| Compound | Space group | Method | Average elastic wave velocity vm [km/s] |
|---|---|---|---|
| Al4ZnAu3Y2 | P-4m2 | ML-r2SCAN meta-GGA | 2.48 |
| Nb2Ga2Cu3CaO12 | P2 | ML-r2SCAN+U | 4.37 |
| Nd2Ge5Rh15C12 | Cmm2 | ML-r2SCAN meta-GGA | 3.45 |
| Bi4Ir3CoSr2 | P-4m2 | ML-r2SCAN meta-GGA | 1.65 |
| Li3V5O8 | Pccn | ML-r2SCAN+U | 5.30 |
| Au4Pd4Ag | I4/mmm | ML-r2SCAN meta-GGA | 1.88 |
| Co5YbP3 | Pnma | ML-r2SCAN meta-GGA | 3.95 |
| Ba4Mg2SbAs3F32 | Pbam | ML-r2SCAN+rVV10 | 2.26 |
| Zn2AgY | C2/m | ML-r2SCAN meta-GGA | 2.24 |
| O2TeS | P-3m1 | ML-r2SCAN+rVV10 | 1.99 |
| Ta6MnN3S6 | C2/m | ML-r2SCAN meta-GGA | 2.98 |
| TiMn5Ca6O18 | P21/c | ML-r2SCAN+U | 5.69 |
| CuTi2Si3 | Cm | ML-r2SCAN meta-GGA | 4.77 |
| Pt8YP2 | C2/m | ML-r2SCAN meta-GGA | 2.08 |
| MgNbCo2 | P2/c | ML-r2SCAN meta-GGA | 3.68 |
| LaTa2Os | Pmmn | ML-r2SCAN meta-GGA | 2.01 |
| CaLaPd2Sb2 | P-3m1 | ML-r2SCAN+rVV10 | 2.34 |
| Ga3AlPd4La2 | P-4m2 | ML-r2SCAN meta-GGA | 1.62 |
| BiFeRuO5 | P-1 | ML-r2SCAN+U | 2.98 |
| ZrNiSi | Pnma | ML-r2SCAN meta-GGA | 4.43 |
| Ni2PdHf | P4/mmm | ML-r2SCAN meta-GGA | 3.06 |
| ZnGa4Pt6Se16 | Pmc21 | ML-r2SCAN meta-GGA | 2.08 |
| Fe3CoZn2 | P4/mmm | ML-r2SCAN meta-GGA | 3.15 |
| YSi3N5 | P212121 | ML-r2SCAN meta-GGA | 5.60 |
| YMg4Ba5 | P4/mmm | ML-r2SCAN meta-GGA | 2.02 |
| Al3MgCa | I-4m2 | ML-r2SCAN meta-GGA | 4.72 |
| Mn2AlGaO6 | R3 | ML-r2SCAN+U | 4.68 |
| Pt10CdU2Mg3 | I-4 | ML-r2SCAN meta-GGA | 2.15 |
| ScNi3 | P63/mmc | ML-r2SCAN meta-GGA | 3.39 |
| C24H35I2NO5 | P1 | ML-r2SCAN+rVV10 | 1.80 |
| IrSbS | Pca21 | ML-r2SCAN meta-GGA | 3.41 |
| Au2Ir6Zn20ScNd10 | Pmm2 | ML-r2SCAN meta-GGA | 2.16 |